Surrogate-model predictions

Within estimated r2SCAN+rVV10, P63/mmc Ti2GaN(0001) on Fm-3m Fe3Al(100) is found to have a work of separation of 4.43 J/m2.
Within estimated r2SCAN+rVV10, the NbB(001) [Cmcm]/TaBO₄(110) [I4₁/amd] interface (remark: this method failed a lab check: work of separation) is found to have a work of separation of 1.81 J/m2.
Within estimated r2SCAN+rVV10, the TiRe(110) [Pm3̄m]/Ti₂InN(0001) [P6₃/mmc] interface is found to have a work of separation of 5.21 J/m2.
Within estimated r2SCAN+rVV10, the HfO₂(100) [Pca2₁]/LiZnN(100) [F4̄3m] interface is found to have a work of separation of 1 J/m2.
Within estimated r2SCAN+rVV10, Pm-3n V3Sb(110) on Fd-3m ZnAl2S4(100) (remark: this method failed a lab check: work of separation) is found to have a work of separation of 3.27 J/m2.
Within estimated r2SCAN+rVV10, the TiSi(001) [Pnma]/TaNi₂(112) [I4/mmm] interface is found to have a work of separation of 4.15 J/m2.
Within estimated r2SCAN+rVV10, the Al(100) [Fm3̄m]/YGa₂(101̄1) [P6/mmm] interface is found to have a work of separation of 1.96 J/m2.
Within estimated r2SCAN+rVV10, Fd-3m SrPd2(100) on I-4 ZnIn2Te4(100) (remark: this method failed a lab check: work of separation) is found to have a work of separation of 1.95 J/m2.